Estimated by a model fitted to DFT

crystal	symmetry	system	method	remark	result
4H-silicon carbide	-	Cl–Bi complex (Cl_Si–Bi_C)	estimated HSE06	shallow levels aren't counted	trap depth Ec − Et (0/-1) 0.72 eV
bixbyite indium(III) oxide	-	Ni–F complex (Niᵢ–Fᵢ)	surrogate HSE06	-	association energy (energy released on pairing) for (Fᵢ–Niᵢ)• from Fᵢ′ + Niᵢ•• 0.99 eV
ferroelectric orthorhombic hafnia	-	Be–Sn complex (Beᵢ–Sn_Hf)	surrogate HSE06	shallow levels aren't counted	trap level Et − Ev (+2/0) 4.05 eV
boron nitride	F-43m, cubic	interstitial Au diffusion, zinc-blende, singly positive	ML-estimated r2SCAN	-	migration barrier 1.33 eV